Machine-learning estimates, not calculations

When the Ba(110)–MoSi-terminated A15-type Mo3Si(001) interface is calculated with surrogate r²SCAN+rVV10 (remark: this method has passed no lab check, and failed one on pairs that react), the ideal work of separation (W_sep) is 2.03 J/m².

We ran surrogate r²SCAN+rVV10 on Sb(0001) grown on MoP(0001) and found that its separation work is 2.53 J/m².